Q: What does ML-r²SCAN+rVV10 give for a-(Ta2O5)0.613(GeO2)0.387 (remark: a learned potential made the glass)?
A: The density is 6.69 g/cm³.

Q: What does ML-r²SCAN+rVV10 give for a-(SiO2)0.85(ZrO2)0.114(Al2O3)0.036 (remark: a learned potential made the glass)?
A: The density is 2.51 g/cm³.

Task: estimate the ML-r²SCAN+rVV10 result for amorphous Sn52Li25Ge23 alloy (at.%) (remark: a learned potential made the glass).
Answer: density 5.27 g/cm³

Q: What does ML-r²SCAN+rVV10 give for a-(Ta2O5)0.71(Al2O3)0.29 (remark: a learned potential made the glass)?
A: The density is 6.60 g/cm³.

Task: estimate the ML-r²SCAN+rVV10 result for amorphous Si79Al21 oxynitride with 23% N (remark: a learned potential made the glass).
Answer: density 2.59 g/cm³

Task: estimate the ML-r²SCAN+rVV10 result for a-(SiO2)0.85(ZrO2)0.15 (remark: a learned potential made the glass).
Answer: density 2.59 g/cm³

Q: What does ML-r²SCAN+rVV10 give for a-(Nb2O5)0.74(B2O3)0.26 (remark: a learned potential made the glass)?
A: The density is 3.75 g/cm³.

Q: What does ML-r²SCAN+rVV10 give for a-(B2O3)0.328(TiO2)0.507(P2O5)0.164 (remark: a learned potential made the glass)?
A: The density is 2.69 g/cm³.

Q: What does ML-r²SCAN+rVV10 give for a-(TeO2)0.824(Al2O3)0.176 (remark: a learned potential made the glass)?
A: The density is 4.93 g/cm³.

Q: What does ML-r²SCAN+rVV10 give for a-(Ga2O3)0.219(TiO2)0.411(TeO2)0.265(In2O3)0.106 (remark: a learned potential made the glass)?
A: The density is 5.08 g/cm³.

Q: What does ML-r²SCAN+rVV10 give for amorphous Te72W28 oxide (remark: a learned potential made the glass)?
A: The density is 5.93 g/cm³.

Task: estimate the ML-r²SCAN+rVV10 result for a-Si0.71Ta0.24B0.05O1.739N0.237 (remark: a learned potential made the glass).
Answer: density 3.76 g/cm³

Task: estimate the ML-r²SCAN+rVV10 result for a-(SiO2)0.71(CaO)0.29 (remark: a learned potential made the glass).
Answer: density 2.56 g/cm³

Task: estimate the ML-r²SCAN+rVV10 result for a-BSiBaOxNy (B:Si:Ba = 64:21:15, O:N = 90:10) (remark: a learned potential made the glass).
Answer: density 2.85 g/cm³

Task: estimate the ML-r2SCAN meta-GGA result for amorphous Ni62Y22P16 (remark: a learned potential made the glass).
Answer: density 6.95 g/cm³

Task: estimate the ML-r2SCAN meta-GGA result for amorphous Mo78Ti14Ta8 alloy (at.%) (remark: a learned potential made the glass).
Answer: density 9.76 g/cm³

Q: What does ML-r2SCAN meta-GGA give for amorphous Fe78Ta6B16 alloy (at.%) (remark: a learned potential made the glass)?
A: The density is 8.35 g/cm³.

Task: estimate the ML-r²SCAN+rVV10 result for a-Sn24Sb26Te50 (at.%) (remark: a learned potential made the glass).
Answer: density 6.02 g/cm³

Q: What does ML-r2SCAN meta-GGA give for amorphous Fe85Ge15 alloy (at.%) (remark: a learned potential made the glass)?
A: The density is 7.68 g/cm³.

Task: estimate the ML-r²SCAN+rVV10 result for a-(Ta2O5)0.557(HfO2)0.361(Al2O3)0.082 (remark: a learned potential made the glass).
Answer: density 7.63 g/cm³

Task: estimate the ML-r2SCAN meta-GGA result for a-Mg26Na9P65 (at.%) (remark: a learned potential made the glass).
Answer: density 2.75 g/cm³

Task: estimate the ML-r²SCAN+rVV10 result for amorphous Ta90La10 oxide (remark: a learned potential made the glass).
Answer: density 7.44 g/cm³

Task: estimate the ML-r²SCAN+rVV10 result for a-(Nb2O5)0.182(Ta2O5)0.169(SiO2)0.338(GeO2)0.311 (remark: a learned potential made the glass).
Answer: density 4.40 g/cm³

Q: What does ML-r²SCAN+rVV10 give for a-(B2O3)0.389(SiO2)0.361(MgO)0.25 (remark: a learned potential made the glass)?
A: The density is 2.17 g/cm³.

Task: estimate the ML-r²SCAN+rVV10 result for a-(Al2O3)0.282(ZrO2)0.474(TiO2)0.244 (remark: a learned potential made the glass).
Answer: density 4.31 g/cm³

Q: What does ML-r²SCAN+rVV10 give for a-Lu0.61B0.39O0.879N0.414 (remark: a learned potential made the glass)?
A: The density is 7.36 g/cm³.

Task: estimate the ML-r²SCAN+rVV10 result for a-(GeO2)0.39(SiO2)0.26(ZrO2)0.18(TeO2)0.17 (remark: a learned potential made the glass).
Answer: density 3.96 g/cm³

Q: What does ML-r2SCAN meta-GGA give for amorphous Fe74Co19Ca7 (remark: a learned potential made the glass)?
A: The density is 7.03 g/cm³.

Q: What does ML-r2SCAN meta-GGA give for amorphous Mg55Fe15Hf8B22 alloy (at.%) (remark: a learned potential made the glass)?
A: The density is 3.68 g/cm³.

Q: What does ML-r2SCAN meta-GGA give for amorphous P47Co32Ta21 (remark: a learned potential made the glass)?
A: The density is 8.85 g/cm³.

Task: estimate the ML-r²SCAN+rVV10 result for amorphous Al54Y26Zr20 oxide (remark: a learned potential made the glass).
Answer: density 4.28 g/cm³

Q: What does ML-r²SCAN+rVV10 give for a-Si0.7Ca0.16Al0.14O0.708N0.708 (remark: a learned potential made the glass)?
A: The density is 2.86 g/cm³.